Estimates for ideal, clean interfaces

Within ML-r2SCAN+rVV10, rhenium(101̄0) on Ni₂In₃(101̄0) is found to have a work of separation W_sep of 4.18 J/m^2. CoSn(101̄0) on Cu₃Sn(021) was studied in ML-r2SCAN+rVV10, where its work of separation W_sep equals 2.78 J/m^2. Within ML-r2SCAN+rVV10, R-3m Y2C(10-14) on Fm-3m BaTe(100) (remark: this method failed a lab check: work of separation) is found to have a work of separation W_sep of 0.79 J/m^2. Within ML-r2SCAN+rVV10, Bi₂Al₄O₉(001) on strontium peroxide (001) is found to have a work of separation W_sep of 0.46 J/m^2. R-3m Ba2PCl(01-12) on F-43m AlP(111)B was studied in ML-r2SCAN+rVV10, where its work of separation W_sep equals 0.53 J/m^2. Within ML-r2SCAN+rVV10, NdGa₂(101̄1) on zinc cyanamide (100) (remark: this method failed a lab check: work of separation) is found to have a work of separation W_sep of 1.12 J/m^2. I4/m Nb5Te4(110) on I41md NbAs(001) was studied in ML-r2SCAN+rVV10, where its work of separation W_sep equals 2.46 J/m^2. Within ML-r2SCAN+rVV10, titanium disilicide (111) (Fddd) on Gd₂BiO₂(101) is found to have a work of separation W_sep of 1.32 J/m^2. Pnnm Zr2Se(010) on P-3m1 CaO2H2(0001) was studied in ML-r2SCAN+rVV10 (remark: this method failed a lab check: work of separation), where its work of separation W_sep equals 0.85 J/m^2. silicon ditelluride (101̄0) on dysprosium dihydride (110) was studied in ML-r2SCAN+rVV10, where its work of separation W_sep equals 1.31 J/m^2. Within ML-r2SCAN+rVV10, cobalt disilicide (110) on rhombohedral lanthanum aluminate (011̄2) (remark: this method failed a lab check: work of separation) is found to have a work of separation W_sep of 1.5 J/m^2. tantalum hemicarbide (0001) on samarium(0001) was studied in ML-r2SCAN+rVV10, where its work of separation W_sep equals 3.34 J/m^2. Within ML-r2SCAN+rVV10, thorium oxyselenide (001) on platinum diphosphide (100) is found to have a work of separation W_sep of 1.22 J/m^2. Within ML-r2SCAN+rVV10, HfMo₂(110) on zirconium monosulfide (001) is found to have a work of separation W_sep of 2.3 J/m^2. Sc₃InN(110) on RbHoSe₂(101̄4) was studied in ML-r2SCAN+rVV10 (remark: this method failed a lab check: work of separation), where its work of separation W_sep equals 1.09 J/m^2. I4/mcm Mo5Si3(110) on P63/mmc Tm(0001) was studied in ML-r2SCAN+rVV10, where its work of separation W_sep equals 3.67 J/m^2. Within ML-r2SCAN+rVV10, Fm-3m Rh(100) on P42/mnm MnO2(110) (remark: this method failed a lab check: work of separation) is found to have a work of separation W_sep of 2.23 J/m^2. Within ML-r2SCAN+rVV10, Zr₃Ge(100) on niobium diboride (0001) is found to have a work of separation W_sep of 5.28 J/m^2. Pnma Ir2Si(001) on Fm-3m Cu(110) was studied in ML-r2SCAN+rVV10, where its work of separation W_sep equals 3.51 J/m^2. c-BN(110) on gallium antimonide (110) was studied in ML-r2SCAN+rVV10, where its work of separation W_sep equals 0.32 J/m^2. Within ML-r2SCAN+rVV10, zirconium monogermanide (001) on TaNi₃(010) is found to have a work of separation W_sep of 3.58 J/m^2. Within ML-r2SCAN+rVV10, dimolybdenum carbide (010) on lead chloride (001) (remark: this method failed a lab check: work of separation) is found to have a work of separation W_sep of 1.33 J/m^2. Fm-3m Co(111) on Fm-3m NiSi2(110) was studied in ML-r2SCAN+rVV10, where its work of separation W_sep equals 3.82 J/m^2. titanium monosilicide (001) on hexagonal zinc sulfide (101̄0) was studied in ML-r2SCAN+rVV10 (remark: this method failed a lab check: work of separation), where its work of separation W_sep equals 1.3 J/m^2.